Surrogate-model predictions

formula; space group; case; method; result
monoclinic hafnium oxide; P2_1/c; vacancy-mediated S diffusion on the O sublattice, -2 charge state; ML-estimated r2SCAN; migration barrier 3.44 eV
gallium arsenide; -; Te–Y complex (TeAs–YGa); ML-HSE06; pair binding energy (energy released on pairing) for neutral pair from neutral constituents 0.05 eV
gallium nitride; -; In–Fe complex (In_Ga–Fe_i); estimated HSE06; pair binding energy (energy released on pairing) for In_Ga[0] + Fe_i[2+] → (In_Ga–Fe_i)[2+] 0.04 eV
silicon; -; N–Mn complex (N_Si–Mn_i); ML-HSE06; pair binding energy (energy released on pairing) for N_Si[0] + Mn_i[1+] → (N_Si–Mn_i)[1+] 1.86 eV